Estimates for ideal, clean interfaces

{"compound": "orthorhombic dimolybdenum carbide (010)/orthorhombic gadolinium aluminate (110)", "method": "surrogate r²SCAN+rVV10", "remark": "this method failed a lab check: work of separation", "work of interfacial separation [J/m²]": 2.32}
{"compound": "fcc rhodium(110)/rhombohedral NaTmS2(10-14)", "method": "surrogate r²SCAN+rVV10", "remark": "this method failed a lab check: work of separation", "work of interfacial separation [J/m²]": 2.12}
{"compound": "hafnium(0001) coating on Si-terminated cobalt monosilicide (111)", "method": "surrogate r²SCAN+rVV10", "remark": "this method has passed no lab check, and failed one on pairs that react", "work of separation (WoS) [J/m²]": 4.57}
{"compound": "tetragonal copper indium diselenide (101)/orthorhombic magnesium heptaboride (011)", "method": "surrogate r²SCAN+rVV10", "work of interfacial separation [J/m²]": 1.75}
{"compound": "Cmcm TaB(111) on Cmce BaSiN2(010)", "method": "surrogate r²SCAN+rVV10", "remark": "this method failed a lab check: work of separation", "work of interfacial separation [J/m²]": 0.79}
{"compound": "C15 YNi2(111)/tetragonal HfSiS(001)", "method": "surrogate r²SCAN+rVV10", "work of interfacial separation [J/m²]": 1.93}
{"compound": "tetragonal titanium aluminide (001)/cubic copper tantalum sulfide (100)", "method": "surrogate r²SCAN+rVV10", "remark": "this method failed a lab check: work of separation", "work of interfacial separation [J/m²]": 2.94}
{"compound": "cubic cobalt monosilicide (110)/AuCu3-type TmIn3(110)", "method": "surrogate r²SCAN+rVV10", "work of interfacial separation [J/m²]": 2.69}
{"compound": "hexagonal Hf5Ge3(10-10)/hexagonal tungsten disulfide (0001)", "method": "surrogate r²SCAN+rVV10", "remark": "this method failed a lab check: work of separation", "work of interfacial separation [J/m²]": 1.72}
{"compound": "Fm-3m Co2FeSi(111) on Im-3m Na(111)", "method": "surrogate r²SCAN+rVV10", "work of interfacial separation [J/m²]": 1.62}
{"compound": "cubic Sc3InN(111)/hexagonal magnesium(10-11)", "method": "surrogate r²SCAN+rVV10", "work of interfacial separation [J/m²]": 2.04}
{"compound": "tetragonal niobium arsenide (001)/NaTl-type LiGa(100)", "method": "surrogate r²SCAN+rVV10", "work of interfacial separation [J/m²]": 2.81}
{"compound": "cubic Nb3Pt(111)/hexagonal holmium(0001)", "method": "surrogate r²SCAN+rVV10", "work of interfacial separation [J/m²]": 3.78}
{"compound": "Pm-3m MgPd(110) on Fm-3m Li2Te(111)", "method": "surrogate r²SCAN+rVV10", "remark": "this method failed a lab check: work of separation", "work of interfacial separation [J/m²]": 0.68}
{"compound": "tetragonal Hf2Ge(112)/trigonal hafnium ditelluride (0001)", "method": "surrogate r²SCAN+rVV10", "work of interfacial separation [J/m²]": 1.2}
{"compound": "cubic TmAu(111)/trigonal titanium diselenide (0001)", "method": "surrogate r²SCAN+rVV10", "work of interfacial separation [J/m²]": 1.87}
{"compound": "tantalum(110) coating on Ta-terminated ditantalum boride (001)", "method": "surrogate r²SCAN+rVV10", "remark": "this method has passed no lab check, and failed one on pairs that react", "work of separation (WoS) [J/m²]": 4.96}
{"compound": "hexagonal Zr5Al3C(10-10)/hexagonal InGaO3(0001)", "method": "surrogate r²SCAN+rVV10", "remark": "this method failed a lab check: work of separation", "work of interfacial separation [J/m²]": 3.06}
{"compound": "cubic rubidium manganese fluoride (100)/cubic barium magnesium tungstate (100)", "method": "surrogate r²SCAN+rVV10", "work of interfacial separation [J/m²]": 2.07}
{"compound": "hexagonal PtSn(10-11)/triclinic Fe3Al2Si3(001)", "method": "surrogate r²SCAN+rVV10", "remark": "this method failed a lab check: work of separation", "work of interfacial separation [J/m²]": 3.42}
{"compound": "NiAs-type rhodium monotelluride (10-11)/fcc gold(111)", "method": "surrogate r²SCAN+rVV10", "work of interfacial separation [J/m²]": 1.81}
{"compound": "tetragonal Y2BiO2(001)/cubic sodium sulfide (111)", "method": "surrogate r²SCAN+rVV10", "remark": "this method failed a lab check: work of separation", "work of interfacial separation [J/m²]": 0.58}
{"compound": "bcc chromium(110)/cubic indium arsenide (110)", "method": "surrogate r²SCAN+rVV10", "remark": "this method failed a lab check: work of separation", "work of interfacial separation [J/m²]": 2.22}
{"compound": "tetragonal TiAlN2(001) [rock salt (100)]/tetragonal BaCu2O2(001)", "method": "surrogate r²SCAN+rVV10", "remark": "this method failed a lab check: work of separation", "work of interfacial separation [J/m²]": 1.86}